formula, symmetry, method, result
Ca2Al2Ge2Te, P3m1, ML-r2SCAN, m_h* 0.33 m_0
Zr31RuO64, P-42m, ML-r2SCAN, m_h* 20.0 m_0
YMnScAlO6, P31m, ML-r2SCAN, m_h* 5.6 m_0
Cs2CrCl2Br4, I4/mmm, ML-r²SCAN+rVV10, m_h* 2.15 m_0
Ba3P2S8, P-3m1, ML-r²SCAN+rVV10, m_h* 0.89 m_0
C8H12ZnN10O2, P-1, ML-r²SCAN+rVV10, m_h* 12.4 m_0
KBaSmTeO6, F-43m, ML-r2SCAN, m_h* 2.58 m_0
Bi2Te3, P-3m1, ML-r²SCAN+rVV10, m_h* 0.38 m_0
C12H8HgN4O2, P21/c, ML-r²SCAN+rVV10, m_h* 4.3 m_0
Sr2BiScO6, Fm-3m, ML-r2SCAN, m_h* 1.87 m_0
Ag2ZnSiTe4, I-42m, "ML-r²SCAN+rVV10, averaged at 300 K", ⟨m_h*⟩ 0.47 m_0
Ge2O3(TeO3), P31m, ML-r2SCAN, m_h* 2.05 m_0
RbK5Cl6, C2/m, ML-r²SCAN+rVV10, m_h* 4.4 m_0
LaY3Mn4O14, P-1, ML-r²SCAN+U, m_h* 2.32 m_0
ordered Cd0.5Zn0.5Te0.25Se0.75, C2, ML-r²SCAN+rVV10, m_h* 0.59 m_0
K2CoOs2O6, C2/m, ML-r²SCAN+U, m_h* 3.6 m_0
CsKGeF6, P312, ML-r2SCAN, m_h* 31.7 m_0
Hg3ZrS2Cl6, P-3m1, ML-r2SCAN, m_h* 3.4 m_0
Y3Ti4Bi8H28N21O4, P21/c, ML-r²SCAN+rVV10, m_h* 1.49 m_0
Mg2Al2OS4, P-3m1, ML-r²SCAN+rVV10, m_h* 2.21 m_0
C20H16Br2CuN8O8, P-1, ML-r²SCAN+rVV10, m_h* 15.7 m_0
Fr4CaMg3F12, R-3m, ML-r2SCAN, m_h* 12.9 m_0
SrCa3GeSe2S5, P63mc, ML-r²SCAN+rVV10, m_h* 1.41 m_0
Cs2WBr2F4, I4/mmm, ML-r²SCAN+U+rVV10, m_h* 10.6 m_0